Surrogate-model predictions

{"formula": "bixbyite In2O3", "case": "nearest-neighbor pair of a Li_i interstitial and hafnium in place of one indium atom", "xc": "ML-predicted HSE06", "binding energy (positive if they attract) (Hf_In(+1) + Li_i(+1) → Hf_In–Li_i(+2)) [eV]": -0.34}
{"formula": "monoclinic Ga2O3", "case": "complex of Cd at a Ga site and a C interstitial", "xc": "surrogate HSE06", "binding energy at E_F = the host's own trapped hole's level [eV]": 0.24}
{"formula": "Al2O3", "sg": "R-3c", "case": "vacancy-mediated Se_O (V_O partner) [0], corundum", "xc": "ML-predicted r2SCAN", "kinetic barrier to long-range diffusion [eV]": 4.97}
{"formula": "bixbyite Sc2O3", "case": "interstitial Be next to interstitial K", "xc": "estimated HSE06", "remark": "shallow levels aren't counted", "transition level above valence band (+3/+1) [eV]": 4.36}
{"formula": "polar orthorhombic HfO2", "case": "nearest-neighbour pair of substitutional Nb on the Hf site and the Y_Hf substitutional defect", "xc": "ML-estimated HSE06", "pair binding energy (Nb_Hf(-1) + Y_Hf(-1) → Nb_Hf–Y_Hf(-2)) [eV]": -0.11}
{"formula": "4H-SiC", "case": "Na at a Si site next to Nb replacing a Si atom", "xc": "surrogate HSE06", "binding energy (positive if they attract) (Na_Si(-2) + Nb_Si(+1) → Na_Si–Nb_Si(-1)) [eV]": 1.41}
{"formula": "tungstenite (WS2)", "sg": "P63/mmc", "case": "oxygen substituting for sulfur beside a calcium atom occupying a tungsten site", "xc": "ML-HSE06", "remark": "shallow levels aren't counted", "transition level above valence band (0/-1) [eV]": 0.34}
{"formula": "InGaZnO4", "sg": "P2/m", "case": "H migration by the interstitial mechanism, ordered crystalline, charge -1", "xc": "ML-r2SCAN", "long-range migration barrier [eV]": 1.04}
{"formula": "HfZrO4", "sg": "Pc", "case": "La substituting for Zr with Na substituting for Hf as its nearest neighbour, an ordered alloy", "xc": "ML-estimated HSE06", "binding energy (positive if they attract) (La_Zr(-1) + Na_Hf(-3) → La_Zr–Na_Hf(-4)) [eV]": -0.26}
{"formula": "β-Si3N4", "case": "carbon substituting for nitrogen next to tin on the silicon site", "xc": "surrogate HSE06", "binding energy for all-neutral constituents [eV]": 0.16}
{"formula": "zinc-blende SiGe", "sg": "F-43m", "case": "Cr on Ge's site next to interstitial N, an ordered alloy", "xc": "surrogate HSE06", "binding energy for all-neutral constituents [eV]": 0.7}
{"formula": "h-BN", "sg": "P63/mmc", "case": "nearest-neighbor pair of a Ni interstitial and Mg replacing a B atom", "xc": "surrogate HSE06", "remark": "shallow levels aren't counted", "0/-1 level below the conduction band minimum [eV]": 1.71}
{"formula": "Si2N2O", "sg": "Cmc21", "case": "S at a site normally held by O as a nearest neighbour of a single Y atom replacing Si", "xc": "estimated HSE06", "remark": "shallow levels aren't counted", "transition level above valence band (+2/+1) [eV]": 0.87}
{"formula": "Cu2O", "sg": "Pn-3m", "case": "first-neighbour pair formed by Te occupying one O site and the Mn interstitial", "xc": "ML-predicted HSE06", "remark": "shallow levels aren't counted", "ε(+2/+1) referenced to the valence band edge [eV]": 0.85}
{"formula": "fcc Rh", "case": "Nb_Rh-V_Rh pair", "xc": "surrogate r2SCAN", "migration barrier [eV]": 1.78}
{"formula": "zinc-blende CdTe", "sg": "F-43m", "case": "substitutional Nb on the Cd sublattice beside a Ga atom occupying a Cd site", "xc": "ML-predicted HSE06", "Fermi-level-dependent binding energy at the conduction band's bottom [eV]": 0.05}
{"formula": "TiC", "sg": "Fm-3m", "case": "vacancy-mediated As diffusion, rock-salt, on C's site, paired with a vacancy of C", "xc": "ML-r2SCAN", "rate-limiting migration barrier [eV]": 4.5}
{"formula": "zinc-blende ZnTe", "case": "Al(i)^+3", "xc": "surrogate HSE06", "energy barrier for diffusion (excluding formation) [eV]": 1.09}
{"formula": "α-quartz GeO2", "sg": "P3121", "case": "Ti_Ge substitutional defect paired with substitutional Br on the O site at nearest-neighbour distance", "xc": "surrogate HSE06", "energy released by the reaction Br_O(+1) + Ti_Ge(0) → Br_O–Ti_Ge(+1) [eV]": 0.21}
{"formula": "ZnSe", "sg": "F-43m", "case": "migration of interstitial Cr, zinc-blende, charge +2", "xc": "ML-r2SCAN", "migration barrier [eV]": 0.74}
{"formula": "wurtzite GaN", "case": "boron on the gallium site paired with tellurium replacing a nitrogen atom", "xc": "ML-HSE06", "reaction energy gain for B_Ga(0) + Te_N(+2) → B_Ga–Te_N(+2) [eV]": 1.37}
{"formula": "wurtzite BeO", "case": "-2 state of substitutional Re on the Be sublattice diffusing with a Be vacancy", "xc": "surrogate r2SCAN", "diffusion barrier [eV]": 2.55}
{"formula": "molybdenite (MoS2)", "sg": "P63/mmc", "case": "complex of a Mg_Mo substitution and a Cr_i interstitial", "xc": "estimated HSE06", "pair binding energy at total charge -1 [eV]": 2.57}
{"formula": "monoclinic ZrO2", "case": "Sn on Zr's site next to interstitial H", "xc": "ML-estimated HSE06", "remark": "shallow levels aren't counted", "(+1/-1) level measured from the valence band maximum [eV]": 3.82}
{"formula": "silicon", "case": "Ge substituting for Si next to a V_Si vacancy", "xc": "ML-HSE06", "remark": "shallow levels aren't counted", "energy of the -1/-2 transition above the valence band top [eV]": 1.04}
{"formula": "wurtzite ZnO", "sg": "P63mc", "case": "Ca on Zn's site next to In on Zn's site", "xc": "ML-HSE06", "fixed-charge binding energy for Ca_Zn(0) + In_Zn(+1) → Ca_Zn–In_Zn(+1) [eV]": 0.01}
{"formula": "zinc-blende InP", "sg": "F-43m", "case": "complex of Cd replacing an In atom and K substituting for In", "xc": "surrogate HSE06", "Fermi-level-dependent binding energy at mid-gap [eV]": -0.14}
{"formula": "rutile SnO2", "case": "Ga on Sn's site next to Se on O's site", "xc": "surrogate HSE06", "remark": "shallow levels aren't counted", "energy of the +1/-1 transition above the valence band top [eV]": 1.61}
{"formula": "C", "sg": "Fd-3m", "case": "extra Co atom between lattice sites paired with Si occupying one C site at nearest-neighbour distance", "xc": "ML-estimated HSE06", "remark": "shallow levels aren't counted", "ε(+1/0) referenced to the valence band edge [eV]": 3.83}
{"formula": "hafnon, HfSiO4", "case": "Cu_Hf-S_O complex", "xc": "ML-HSE06", "remark": "shallow levels aren't counted", "-1/-2 level relative to the VBM [eV]": 3.21}
{"formula": "CaF2", "sg": "Fm-3m", "case": "copper atom occupying a calcium site next to titanium replacing a calcium atom", "xc": "surrogate HSE06", "binding energy at E_F = mid-gap [eV]": 0.8}
{"formula": "bulk 2H-WSe2", "case": "Ta on the W site beside Re on the W site", "xc": "ML-estimated HSE06", "binding energy (positive if they attract) (Fermi level at the conduction band's bottom) [eV]": -0.03}